Properties predicted by machine learning.

* AgAu10Ba2Bi3Sn (space group Im-3m): ML-r2SCAN cohesive energy (E_coh) 3.3 eV atom⁻¹
* BiRh2Se3Br3 (space group Cc): ML-r2SCAN+rVV10 hole effective mass along the c axis 1.4 m_e
* C2K2O6Sr (space group R-3m): ML-r2SCAN electronic band gap at the r2SCAN level without SOC 4.5 eV
* Al2VZr2 (space group P4/mbm): ML-r2SCAN R at λ = 633 nm 49 %
* I2Pb3Po2 (space group C2/m): ML-r2SCAN+rVV10 shifted to the HSE06 gap limiting efficiency of a 0.5-micrometre-thick solar cell based on the direct absorption spectrum 26 %
* LiCuF2 (space group R-3m): ML-r2SCAN net spin moment 0.00 μB per atom
* O6RhSr2Ta (space group I4/m), substitutional nickel impurity at the rhodium site (Ni(Rh)): ML-r2SCAN with HSE06 band edges (remark: further charges may be stable) acceptor level (0/1-) below Ec 2.3 eV
* Ag2GaTi (space group Fm-3m): ML-r2SCAN average interband ε₂ between 800 and 2500 nm 21
* Ge2NY2Zr2 (space group I4/mmm): ML-r2SCAN Pugh's ratio B/G 1.8
* Ca6N5Ru (space group Cmcm): ML-HSE06 αe 29 Å³ per formula unit
* Ba2H3I (space group P-3m1): ML-r2SCAN + spin-orbit coupling spin splitting ΔCB 0 meV
* Co2CuSc4 (space group R-3m): ML-r2SCAN maximum spin moment within an atomic sphere 1.0 Bohr magnetons